# Values estimated by a neural network for real and hypothetical materials (not calculations)

CsNd3Cr2O8(OH)6 in R-3m was studied in ML-r2SCAN + spin-orbit coupling, where its conduction band spin-splitting energy equals 0 meV.